These calculated values have been blurred a little, so none is exact

Formula; Space group; Case; Functional; Remark; Result
rock salt zirconium mononitride; Fm-3m; vacancy-assisted diffusion of substitutional Re on Zr sites; approximate DFT-r2SCAN; The lowest form has the vacancy as far from the guest as the definition allows, so they may repel, and be kept together only by the definition; migration barrier (in all three dimensions) 3.59 eV
Ga2O3; C2/m; N migration by the vacancy mechanism, β-phase, on O's site, paired with a vacancy of O, charge +1; approximate DFT-r2SCAN; -; migration barrier (along [0 1 0]) 2.21 eV
β-trisilicon tetranitride; P63/m; diffusion of interstitial Ta, q=+2, unpaired electrons: 3; approximate DFT-r2SCAN; -; migration barrier (along [0 0 1]) 2.27 eV
fluorite-type calcium difluoride; Fm-3m; diffusion of interstitial Pt, q=+2; approximate DFT-r2SCAN; -; migration barrier (in all three dimensions) 2.07 eV
zinc blende boron nitride; F-43m; diffusion of interstitial Sb, q=-1; approximate DFT-HSE06; -; migration barrier (in all three dimensions) 5.66 eV
zinc blende ZnTe; F-43m; diffusion of interstitial C, q=0; approximate DFT-r2SCAN; -; migration barrier (in all three dimensions) 1.05 eV
Ru; P63/mmc; Mo migration by the vacancy mechanism, hcp, on Ru's site, paired with a vacancy of Ru; approximate DFT-r2SCAN; -; migration barrier (in all three dimensions) 2.34 eV
monoclinic hafnium dioxide; P21/c; vacancy-assisted diffusion of substitutional Y on Hf sites, q=-5; approximate DFT-r2SCAN; The guest and the vacancy have formal charges of one sign, so they may repel, and be kept together only by the definition; migration barrier (along [0 0 1]) 2.34 eV